Values estimated by a neural network for materials that may not exist (not calculations):

(01-12) ordered Cd0.5Zn0.5O surface (space group R-3m, no. 166)
functional: ML-r²SCAN+rVV10
surface energy γ: 1.2 J/m²

(221) Pt2CuGa surface (space group P4/mmm, no. 123)
functional: ML-r2SCAN meta-GGA
surface energy γ: 1.7 J/m²